Output of a DFT surrogate for known or invented materials.

Task: estimate the ML-r2SCAN+rVV10 with HSE06 band edges result for a HgCdTe₂(100) [zincblende (110)]/MgO(100) stack.
Answer: Ev(film) - Ev(substrate) 1.5 eV

Task: estimate the ML-r2SCAN+rVV10 with HSE06 band edges result for a BiFeO₃(112̄0)/BaZrO₃(100) stack, lattice match 3.
Answer: Ev(film) - Ev(substrate) 0.4 eV

Q: What does ML-r2SCAN+rVV10 with HSE06 band edges give for a RbBr(110)/Na₂O(111) stack?
A: The Ev(film) - Ev(substrate) is -2.3 eV.

Q: What does ML-r2SCAN+rVV10 with HSE06 band edges give for P21/m TiS3(10-1) on F-43m GaN(110)?
A: The Ev(film) - Ev(substrate) is 1.2 eV.

Task: estimate the ML-r2SCAN+rVV10 with HSE06 band edges result for P21/m HfSe3(001) on Pnma SrCO3(100), fit 3.
Answer: Ev(film) - Ev(substrate) 1.4 eV

Q: What does ML-r2SCAN+rVV10 with HSE06 band edges give for P-43m Cu3NbSe4(100) on R3m GeTe(11-20)?
A: The Ev(film) - Ev(substrate) is -0.7 eV.

Task: estimate the ML-r2SCAN+rVV10 with HSE06 band edges result for C2/c ZnSiO3(110) on F-43m GaAs(111)B.
Answer: Ev(film) - Ev(substrate) -3.6 eV

Task: estimate the ML-r2SCAN+rVV10 with HSE06 band edges result for a Na₃OCl(100)/MoO₃(100) stack.
Answer: Ev(film) - Ev(substrate) 1.9 eV